Values estimated by a neural network for real and hypothetical materials (not calculations)

Formula	Space group	Theory	ω_p [eV]
tetragonal CaLa2Mg5	I4/mmm, No. 139	ML-DFT (r2SCAN)	3.01
monoclinic Ti5Al6Ir9Pd4Ru6	Cm, No. 8	ML-DFT (r2SCAN)	2.96